Machine-learning estimates, not calculations

Q: What does surrogate r2SCAN meta-GGA give for interstitial silicon (Si_i) diffusion in ordered ferroelectric hafnium zirconate (space group No. 7) (net charge 0)?
A: The migration barrier is 1.29 eV.

Task: estimate the ML-estimated HSE06 hybrid DFT result for interstitial Cu next to interstitial Cu in monoclinic HfO2 (space group P21/c).
Answer: binding energy (positive if they attract) (Cu_i(+1) + Cu_i(+1) → Cu_i–Cu_i(+2)) 0.14 eV